These calculated values have been blurred a little, so none is exact.

The approximate r2SCAN+rVV10 with HSE06 band edges result for the hole barrier of cubic YPt2(110) deposited on tetragonal Rb2CaH4(001) (remark: this method failed a lab check: a barrier's change between two metals on one substrate) is 3.7 eV.
Approximate r2SCAN+rVV10 with HSE06 band edges predicts the hole barrier for P63/mmc Ta2GaC(0001) on R-3m RbNdS2(0001) (remark: this method failed a lab check: a barrier's change between two metals on one substrate; 4f levels left out) to be -0.18 eV.
The hole barrier that approximate r2SCAN+rVV10 with HSE06 band edges assigns to orthorhombic platinum silicide (100) deposited on trigonal germanium dioxide (10-10) (remark: this method failed a lab check: a barrier's change between two metals on one substrate) is 3.1 eV.
Going by approximate r2SCAN+rVV10 with HSE06 band edges, the hole barrier for tetragonal CuAu(101) deposited on rhombohedral SnSb2Te4(0001) (remark: this method failed a lab check: a barrier's change between two metals on one substrate) should be 0.48 eV.
With approximate r2SCAN with HSE06 band edges, the hole barrier for LaRh2 on an AlGaN2(0001) substrate (remark: this method failed its lab check) is about 3.0 eV.
Note that the approximate r2SCAN with HSE06 band edges hole barrier for TaPd2 on a gallium arsenide (001) substrate (remark: this method failed its lab check) is 0.46 eV.
With the approximate r2SCAN+rVV10 with HSE06 band edges functional, the hole barrier for orthorhombic titanium digermanide (111) deposited on orthorhombic germanium selenide (100) (remark: this method failed a lab check: a barrier's change between two metals on one substrate) works out to about 0.53 eV.
Question: For crystalline HfW on amorphous HfO2 with 4.5 O/nm² between them (remark: a learned potential made the glass; doubtful), what is the hole barrier in approximate r2SCAN with HSE06 band edges? Answer: 4.29 eV.
In approximate r2SCAN with hybrid band edges, the hole barrier associated with an a-Al2Mg2O5 gate dielectric on germanium (remark: a learned potential made the glass; this method failed its lab check) is 3.70 eV.
Approximate r2SCAN+rVV10 with HSE06 band edges | orthorhombic Cu3Sn(021) deposited on cubic strontium selenide (100) (remark: this method failed a lab check: a barrier's change between two metals on one substrate) | hole barrier | 2.00 eV
According to approximate r2SCAN+rVV10 with HSE06 band edges, the hole barrier for hexagonal titanium diboride (10-12) deposited on cubic nickel oxide (100) (remark: this method failed a lab check: a barrier's change between two metals on one substrate) equals about 2.13 eV.
